Within ML-r²SCAN+rVV10, the LuBr₃ homobilayer (remark: this method failed a lab check) is found to have a work of separation of 0.18 J/m². Within ML-r²SCAN+rVV10, bilayer GeP2S6 (remark: this method failed a lab check) is found to have a work of separation of 0.26 J/m². Within ML-r²SCAN+rVV10, the PtTeSe homobilayer (remark: this method failed a lab check) is found to have a work of separation of 0.39 J/m². Within ML-r²SCAN+rVV10, bilayer CaI2 (remark: this method failed a lab check) is found to have a work of separation of 0.16 J/m². Within ML-r²SCAN+rVV10, the NbNi₂TeSe homobilayer (remark: this method failed a lab check) is found to have a work of separation of 0.37 J/m². the PtI₂ homobilayer was studied in ML-r²SCAN+rVV10 (remark: this method failed a lab check), where its work of separation equals 0.31 J/m². the NiS homobilayer was studied in ML-r²SCAN+rVV10 (remark: this method failed a lab check), where its work of separation equals 0.45 J/m². the NbSeS homobilayer was studied in ML-r²SCAN+rVV10 (remark: this method failed a lab check), where its work of separation equals 0.37 J/m². bilayer Zr2IrTe2 was studied in ML-r²SCAN+rVV10 (remark: this method failed a lab check), where its work of separation equals 0.37 J/m². the WCu₂Se₄ homobilayer was studied in ML-r²SCAN+rVV10 (remark: this method failed a lab check), where its work of separation equals 0.31 J/m². the TaRhSe₄ homobilayer was studied in ML-r²SCAN+rVV10 (remark: this method failed a lab check), where its work of separation equals 0.34 J/m². Within ML-r²SCAN+rVV10, the Mn₂CS₂ homobilayer (remark: this method failed a lab check) is found to have a work of separation of 0.34 J/m². the Bi₂SeS₂ homobilayer was studied in ML-r²SCAN+rVV10 (remark: this method failed a lab check), where its work of separation equals 0.27 J/m². the IrNCl homobilayer was studied in ML-r²SCAN+rVV10 (remark: this method failed a lab check), where its work of separation equals 0.29 J/m². the NbNi₂S₃ homobilayer was studied in ML-r²SCAN+rVV10 (remark: this method failed a lab check), where its work of separation equals 0.36 J/m². the B₂S₂O₉ homobilayer was studied in ML-r²SCAN+rVV10 (remark: this method failed a lab check), where its work of separation equals 0.24 J/m². the MnBr₂ homobilayer was studied in ML-r²SCAN+rVV10 (remark: this method failed a lab check), where its work of separation equals 0.20 J/m². the VSn₂Te₂ homobilayer was studied in ML-r²SCAN+rVV10 (remark: this method failed a lab check), where its work of separation equals 0.36 J/m². Within ML-r²SCAN+rVV10, the Mg(OH)₂ homobilayer (remark: this method failed a lab check) is found to have a work of separation of 0.55 J/m². Within ML-r²SCAN+rVV10, the As₂S₃ homobilayer (remark: this method failed a lab check) is found to have a work of separation of 0.26 J/m². bilayer Nb2MnCl6 was studied in ML-r²SCAN+rVV10 (remark: this method failed a lab check), where its work of separation equals 0.23 J/m². the FeO(OH) homobilayer was studied in ML-r²SCAN+rVV10 (remark: this method failed a lab check), where its work of separation equals 0.91 J/m². Within ML-r²SCAN+rVV10, bilayer Bi2TeS2 (remark: this method failed a lab check) is found to have a work of separation of 0.28 J/m². the LuAgTa₂Se₆ homobilayer was studied in ML-r²SCAN+rVV10 (remark: this method failed a lab check), where its work of separation equals 0.34 J/m².